Surrogate-model predictions for real and hypothetical materials (not simulated directly).

Task: estimate the ML-r²SCAN result for amorphous (BaO)0.546(ZrO2)0.423(Al2O3)0.031 (remark: a learned potential made the glass).
Answer: εs 16.6

Task: estimate the ML-r²SCAN result for amorphous (SiO2)0.675(Bi2O3)0.325 (remark: a learned potential made the glass).
Answer: εs 13.2

Task: estimate the ML-r²SCAN result for amorphous B0.54Sr0.46O0.73N0.36 (remark: a learned potential made the glass).
Answer: εs 9.8

Task: estimate the ML-r²SCAN result for amorphous Ta60Si31B9 oxide (remark: a learned potential made the glass).
Answer: εs 10.8

Task: estimate the ML-r²SCAN result for amorphous Ti33Y27Al21B19 oxide (remark: a learned potential made the glass).
Answer: εs 15.6

Q: What does ML-r²SCAN give for amorphous Sc51Zr49 oxynitride with 34% N (remark: a learned potential made the glass)?
A: The εs is 26.0.

Task: estimate the ML-r²SCAN result for amorphous (Al2O3)0.29(SiO2)0.452(ZrO2)0.258 (remark: a learned potential made the glass).
Answer: εs 8.5

Q: What does ML-r²SCAN give for amorphous (CaO)0.626(GeO2)0.275(In2O3)0.099 (remark: a learned potential made the glass)?
A: The εs is 12.5.

Task: estimate the ML-r²SCAN result for amorphous In8Si15Te26Se51 (at.%) (remark: a learned potential made the glass).
Answer: εs 12.7

Task: estimate the ML-r²SCAN result for amorphous In23Ge19Te58 (at.%) (remark: a learned potential made the glass).
Answer: εs 24.1

Task: estimate the ML-r²SCAN result for amorphous Mg43Sb5Se11S41 (at.%) (remark: a learned potential made the glass).
Answer: εs 11.4

Task: estimate the ML-r²SCAN result for amorphous (Bi2O3)0.8(Al2O3)0.2 (remark: a learned potential made the glass).
Answer: εs 22.3

Task: estimate the ML-r²SCAN result for amorphous (Al2O3)0.317(PbO)0.592(Bi2O3)0.092 (remark: a learned potential made the glass).
Answer: εs 15.3

Q: What does ML-r²SCAN give for amorphous Si0.87Zr0.13O0.412N1.059 (remark: a learned potential made the glass)?
A: The εs is 9.4.

Task: estimate the ML-r²SCAN result for amorphous Zr8Si32Se60 (at.%) (remark: a learned potential made the glass).
Answer: εs 7.28

Q: What does ML-r²SCAN give for amorphous Si48Co25Ge21B6 oxide (remark: a learned potential made the glass)?
A: The εs is 5.34.

Q: What does ML-r²SCAN give for amorphous Si0.78Ta0.22O1.78N0.22 (remark: a learned potential made the glass)?
A: The εs is 6.13.

Q: What does ML-r²SCAN give for Si26.1Y4.9B3.8O65.2 glass (remark: a learned potential made the glass)?
A: The εs is 5.26.

Task: estimate the ML-r²SCAN result for amorphous B58N32H10 (mass density 1.821 g cm⁻³) (remark: a learned potential made the glass).
Answer: εs 6.32

Q: What does ML-r²SCAN give for amorphous Ge59N41 (at.%, mass density 2.540 g cm⁻³) (remark: a learned potential made the glass)?
A: The εs is 16.9.

Task: estimate the ML-r²SCAN result for amorphous (SiO2)0.851(K2O)0.086(P2O5)0.063 (remark: a learned potential made the glass).
Answer: εs 4.72

Q: What does ML-r²SCAN give for amorphous As7Te18S75 (at.%) (remark: a learned potential made the glass)?
A: The εs is 9.7.

Task: estimate the ML-r²SCAN result for amorphous Ge21Sb11Se68 (at.%) (remark: a learned potential made the glass).
Answer: εs 10.8

Q: What does ML-r²SCAN give for amorphous Ti20As25Se55 (at.%) (remark: a learned potential made the glass)?
A: The εs is 16.0.